{"compound": "a-Y₀.₈Nd₀.₂O₁.₅/Si₃Ge gate stack", "method": "ML-r²SCAN with hybrid band edges", "remark": "a learned potential made the glass; this method failed a lab check; 4f levels left out", "conduction-edge offset (Y₀.₈Nd₀.₂O₁.₅ relative to Si₃Ge) [eV]": 1.84}
{"compound": "a-Al₀.₆Y₀.₄O₁.₅/InAs gate stack", "method": "ML-r²SCAN with hybrid band edges", "remark": "a learned potential made the glass; this method failed a lab check", "conduction-edge offset (Al₀.₆Y₀.₄O₁.₅ relative to InAs) [eV]": 3.49}